ML-r2SCAN gives a (211) slab of tetragonal PdPt3O4F8 (space group I4_1/acd, No. 142) (from the bulk band edges) an ionization potential of 7.64 eV.
ML-HSE06 gives the (100) surface of SrZr6Cd3Sn2O20 (space group Cmcm) (from the bulk band edges) an ionization potential of 6.92 eV.
ML-r2SCAN gives a (100) slab of orthorhombic Sr5CdS6 (space group Iba2, No. 45) (from the bulk band edges) an ionization potential of 4.92 eV.
ML-HSE06 gives a (100) slab of monoclinic C9H6FeCl6O2 (space group C2/m, No. 12) (from the bulk band edges) an ionization potential of 5.22 eV.
ML-HSE06 predicts that the (22-1) surface of CaHf4N6 (space group C2) (from the bulk band edges) has an ionization potential of 4.58 eV.
ML-r2SCAN+rVV10 predicts that a (001) slab of monoclinic TlSO2Cl (space group P2_1, No. 4) (from the bulk band edges) has an ionization potential of 6.51 eV.
ML-r2SCAN gives a (10-11) slab of trigonal Al6Sb4O15 (space group P3, No. 143) (from the bulk band edges) an ionization potential of 6.42 eV.
ML-r2SCAN+rVV10 gives a (102) slab of tetragonal BaSnAs2 (space group I-42d, No. 122) (from the bulk band edges) an ionization potential of 3.72 eV.
ML-HSE06 predicts that the (010) surface of Ca2MnWO6 (space group P21/c) (from the bulk band edges) has an ionization potential of 6.14 eV.
ML-r2SCAN+rVV10 predicts that a (101) slab of monoclinic SiTe2 (space group P2_1, No. 4) (from the bulk band edges) has an ionization potential of 5.47 eV.
ML-HSE06 gives a (001) slab of chlorothiazide (C7H6O4N3S2Cl) (space group P1, No. 1) (from the bulk band edges) an ionization potential of 6.73 eV.
ML-r2SCAN predicts that a (101) slab of tetragonal Er3BeScS7 (space group P-42_1c, No. 114) (from the bulk band edges) (remark: 4f levels left out) has an ionization potential of 6.14 eV.